# Surrogate-model predictions for possibly hypothetical materials

At the ML-r2SCAN+rVV10 level, the rock salt-structured BaO (001)/Pb (001) interface (remark: this method failed a lab check) shows an interfacial cleavage energy of 0.50 J/m². At the ML-r2SCAN+rVV10 level, the α-MoB-structured MoB (112)/Pt (001) interface (remark: this method failed a lab check) shows an interfacial cleavage energy of 4.70 J/m². According to ML-r2SCAN+rVV10, the TaN-terminated ε-Fe2N-structured Ta₂N (−12−11)/Rh (001) interface (remark: this method failed a lab check) has an interfacial cleavage energy of 5.33 J/m². At the ML-r2SCAN+rVV10 level, the rock salt-structured SrO (001)/CuPd (110) interface (remark: this method failed a lab check) shows an interfacial cleavage energy of 1.11 J/m². At the ML-r2SCAN+rVV10 level, the rock salt-structured ZrN (001)/CoAl (110) interface (remark: this method failed a lab check) shows an interfacial cleavage energy of 2.66 J/m². At the ML-r2SCAN+rVV10 level, the SiO₂ (111) (α-cristobalite type)/Ca (111) interface (remark: this method failed a lab check) shows an interfacial cleavage energy of 1.66 J/m². According to ML-r2SCAN+rVV10, Nb(110) on WB(112) (α-MoB structure) (remark: this method failed a lab check) has an interfacial cleavage energy of 4.82 J/m². According to ML-r2SCAN+rVV10, AgMg(110) on NbN(110) (rock salt structure) (remark: this method failed a lab check) has an interfacial cleavage energy of 2.31 J/m². At the ML-r2SCAN+rVV10 level, Ru(0001) on Ti5Si3(10−10) (Mn5Si3 structure) (remark: this method failed a lab check) shows an interfacial cleavage energy of 5.01 J/m². According to ML-r2SCAN+rVV10, the rutile-structured IrO₂ (110)/Sn (100) interface (remark: this method failed a lab check) has an interfacial cleavage energy of 2.27 J/m². According to ML-r2SCAN+rVV10, the matlockite-structured LaOBr (001)/Co (0001) interface (remark: this method failed a lab check) has an interfacial cleavage energy of 0.47 J/m². At the ML-r2SCAN+rVV10 level, the anti-rutile-structured Ti₂N (110)/Pt (111) interface (remark: this method failed a lab check) shows an interfacial cleavage energy of 4.79 J/m². At the ML-r2SCAN+rVV10 level, the wurtzite-structured AlN (10−10)/CuZn (110) interface (remark: this method failed a lab check) shows an interfacial cleavage energy of 1.94 J/m². According to ML-r2SCAN+rVV10, the calcium hexaboride-structured LaB₆ (111)/Ti (0001) interface (remark: this method failed a lab check) has an interfacial cleavage energy of 3.61 J/m². According to ML-r2SCAN+rVV10, the Mn5Si3-structured Ti₅Si₃ (10−10)/CuAu (101) interface (remark: this method failed a lab check) has an interfacial cleavage energy of 3.14 J/m². At the ML-r2SCAN+rVV10 level, the FeSi-structured CoSi (110)/CuPd (110) interface (remark: this method failed a lab check) shows an interfacial cleavage energy of 3.44 J/m². At the ML-r2SCAN+rVV10 level, the GeO₂ (110) (rutile type)/Pb (111) interface (remark: this method failed a lab check) shows an interfacial cleavage energy of 0.82 J/m². At the ML-r2SCAN+rVV10 level, the rock salt-structured VC (110)/Au (111) interface (remark: this method failed a lab check) shows an interfacial cleavage energy of 2.70 J/m². At the ML-r2SCAN+rVV10 level, Rh(111) on TaN(001) (rock salt structure) (remark: this method failed a lab check) shows an interfacial cleavage energy of 4.30 J/m². At the ML-r2SCAN+rVV10 level, the Ti-terminated Mn5Si3-structured Ti₅Si₃ (0001)/Pt₃Sn (111) interface (remark: this method failed a lab check) shows an interfacial cleavage energy of 4.05 J/m². At the ML-r2SCAN+rVV10 level, the orthorhombic perovskite-structured CaTiO₃ (100)/Zn (0001) interface (remark: this method failed a lab check) shows an interfacial cleavage energy of 0.64 J/m². At the ML-r2SCAN+rVV10 level, the rutile-structured OsO₂ (110)/Rh (111) interface (remark: this method failed a lab check) shows an interfacial cleavage energy of 2.38 J/m². At the ML-r2SCAN+rVV10 level, Pt(001) on MoO2(100) (tugarinovite structure) (remark: this method failed a lab check) shows an interfacial cleavage energy of 1.90 J/m². According to ML-r2SCAN+rVV10, the fluorite-structured ThO₂ (110)/Cd (0001) interface (remark: this method failed a lab check) has an interfacial cleavage energy of 0.79 J/m². At the ML-r2SCAN+rVV10 level, the Al-terminated γ-LiAlO2-structured LiAlO₂ (101)/Pt (111) interface (remark: this method failed a lab check) shows an interfacial cleavage energy of 1.53 J/m². According to ML-r2SCAN+rVV10, the TaN-terminated TaN (11−21) (ε-TaN type)/Y (0001) interface (remark: this method failed a lab check) has an interfacial cleavage energy of 3.27 J/m². According to ML-r2SCAN+rVV10, Re(0001) on ThO2(111) (fluorite structure) (remark: this method failed a lab check) has an interfacial cleavage energy of 1.34 J/m². At the ML-r2SCAN+rVV10 level, the rock salt-structured ZrC (110)/La (111) interface (remark: this method failed a lab check) shows an interfacial cleavage energy of 3.58 J/m². According to ML-r2SCAN+rVV10, the bismite-structured Bi₂O₃ (010)/TiN (001) interface (remark: this method failed a lab check) has an interfacial cleavage energy of 0.94 J/m². According to ML-r2SCAN+rVV10, the TaN (110) (rock salt type)/Al₃Sc (111) interface (remark: this method failed a lab check) has an interfacial cleavage energy of 3.21 J/m². According to ML-r2SCAN+rVV10, Ga(010) on B-ended MgB2(0001) (aluminium diboride structure) (remark: this method failed a lab check) has an interfacial cleavage energy of 3.05 J/m². According to ML-r2SCAN+rVV10, the rock salt-structured LiF (110)/Ta (110) interface (remark: this method failed a lab check) has an interfacial cleavage energy of 0.75 J/m².